Values estimated by a neural network for known or invented materials

[ML-r²SCAN] AuV4Mg3F24 (#148): largest atomic magnetic moment = 0.81 μB
[ML-r²SCAN] Ir8CoTi12Mg3 (#58): absorption cross section per particle volume (C_abs/V) for a small sphere immersed in water, 400 to 700 nm = 10.5 μm²/μm³
[ML-r²SCAN] CuBi(PO4)2 (P21/m): valence band DOS mass = 4.7 mₑ
[ML-r²SCAN] AlTaHf2 (#123): imaginary permittivity ε″ at 633 nm = 17.8
[ML-r²SCAN] In3Ba8 (#2): 44 component of the elastic stiffness tensor in Voigt notation = 10.4 GPa
[ML-r²SCAN] IrPtO4 (#65): ε2 at 0.5 eV excluding the intraband (Drude) term = 17.1
[ML-r²SCAN and HSE06] YF3 (#194): highest LO frequency of the IR-active modes = 529 1/cm
[ML-r²SCAN+rVV10] CdSe (#160), for T = 300 K: κph = 4.9 W/m-K
[ML-r²SCAN] full-Heusler SnTiNi2: longitudinal wave speed cL = 5.32 km/s
[ML-r²SCAN] BiSn4Sr3 (#140): 650 nm reflectance = 53.6 %
[ML-r²SCAN] CdSr (#194): square root of the mean-square Fermi velocity = 5.13 ×10⁵ m/s
[ML-r²SCAN] RhY4Se3 (#8): optical dielectric constant (real part, 633 nm) = 5.1
[ML-HSE06] Si2OS3 (#97): net magnetic moment μ = 0.000 μB per atom
[ML-r²SCAN] In2PdRh4Y (#123): Young's modulus E = 161 GPa
[ML-r²SCAN] InCd2CuSe4 (#8): solar energy absorption of an opaque layer = 76.7 %
[ML-r²SCAN+rVV10] BaGe2S5 (#227): longitudinal wave speed cL = 3.94 km/s
[ML-r²SCAN] Cu3TaO6 (P21/c), (10-2) surface: directionally averaged tensile surface stress = 0.72 N/m
[ML-r²SCAN] Ti4Zn2CNi (#164): 633 nm reflectance = 47.6 %
[ML-r²SCAN] (211)-oriented Ga3AlN4 surface (#221): directionally averaged tensile surface stress = 1.72 N/m
[ML-r²SCAN] IrSi3P2 (#1): longitudinal wave speed cL = 6.91 km/s
[ML-r²SCAN+rVV10] P63mc ZnO(11-20) on P42/mnm GeO2(110), fit 2: dipole-induced potential shift at the interface = -1.19 eV
[ML-r²SCAN+U] CuNi2O3 (P-1): energy gain of the FM state over the most stable alternative spin configuration = -93 meV per magnetic atom
[ML-HSE06+SOC] Zn0.375Cd0.375Mg0.25Se/AlSb heterojunction, strained to AlSb (001): predicted band gap of Zn0.375Cd0.375Mg0.25Se = 1.68 eV
[ML-r²SCAN] V4B2GaN (P-3m1): unscreened Drude plasma energy = 2.58 eV